Surrogate-model predictions

a film of hexagonal TaSi2(10-10) on hexagonal WS2(0001) was studied in ML-r²SCAN+rVV10 (remark: this method failed a lab check: work of separation), where its work of separation equals 0.86 J m-2. Within ML-r²SCAN+rVV10, Pm-3m LuPd(100) on C2221 Y3TaO7(010) (remark: this method failed a lab check: work of separation) is found to have a work of separation of 1.49 J m-2. Within ML-r²SCAN+rVV10, a film of B2 LiTl(110) on wurtz-stannite AgCd2GaS4(100) (remark: this method failed a lab check: work of separation) is found to have a work of separation of 1 J m-2. a film of tetragonal Pt3Ge(101) on face-centered cubic Pd(100) was studied in ML-r²SCAN+rVV10, where its work of separation equals 3.47 J m-2. Within ML-r²SCAN+rVV10, a film of monoclinic Nb6C5(11-1) on trigonal SrSb2O6(11-20) (remark: this method failed a lab check: work of separation) is found to have a work of separation of 3.72 J m-2. Within ML-r²SCAN+rVV10, Fd-3m ZrMo2(111) on Pm-3m Sc3InN(100) is found to have a work of separation of 3.34 J m-2. Within ML-r²SCAN+rVV10, Pm-3m TiIr3(100) on Cmcm Pd3S(001) is found to have a work of separation of 4.13 J m-2. Within ML-r²SCAN+rVV10, a film of defect chalcopyrite ZnAl2Se4(100) on cubic Si(100) is found to have a work of separation of 1.35 J m-2. Within ML-r²SCAN+rVV10, a film of body-centered cubic Mo(111) on cubic perovskite KMgH3(110) (remark: this method failed a lab check: work of separation) is found to have a work of separation of 1.81 J m-2. Within ML-r²SCAN+rVV10, Ni(111) on Al-ended AlB2(0001) (aluminium diboride structure) (remark: this method has passed no lab check, and failed one on pairs that react) is found to have a work of separation of 4.76 J m-2. a film of orthorhombic CoGe2(110) on cubic FeNi3(110) was studied in ML-r²SCAN+rVV10, where its work of separation equals 3.91 J m-2. a film of trigonal Ti6O(10-10) on tetragonal VNi3(001) was studied in ML-r²SCAN+rVV10, where its work of separation equals 4.9 J m-2.